ML estimates for materials that may not exist (not first-principles results).

When amorphous Ga51Zn34Fe15 oxide is calculated with ML-r2SCAN with HSE06's shift (remark: a learned potential made the glass; this method failed a lab check), the estimated Tauc optical gap is 3.14 eV.